Estimated by a model fitted to DFT

Compound & Theory & Remark & Work of separation [J/m²] \\
\hline
film of ScRh3 (111) on AlPO4 (0001) & ML-r2SCAN+rVV10 & this method failed a lab check: work of separation & 1.86 \\
Im-3m W(110) on R-3m Sr3P2O8(0001) & ML-r2SCAN+rVV10 & this method failed a lab check: work of separation & 0.55 \\
film of monoclinic MoO2 (010) on SrTiO3 (100) & ML-r2SCAN+rVV10 & this method failed a lab check: work of separation & 1.17 \\
film of ZrSe3 (001) on WS2 (0001) & ML-r2SCAN+rVV10 & - & 0.3 \\